| formula | symmetry | case | functional | isotropic part of the surface stress tensor (positive for tension) [N/m] |
|---|---|---|---|---|
| ZnP<sub>2</sub>O<sub>4</sub> | P2<sub>1</sub>/c, No. 14 | (001) surface plane | ML-r2SCAN+rVV10 | -0.03 |
| lanthanum digermanide (LaGe<sub>2</sub>) | Pnma, No. 62 | (001) surface plane | ML-DFT (r2SCAN) | 0.72 |